Output of a DFT surrogate (not first-principles results):

## lanthanum nickel antimonide LaNiSb (F-43m, No. 216)
ML-r2SCAN results
F_vib including zero-point energy at 100 K: 14 meV atom⁻¹

## radium manganese oxide RaMnO3 (P6_3/mmc, No. 194)
ML-r2SCAN results
F_vib including zero-point energy at 100 K: 59 meV atom⁻¹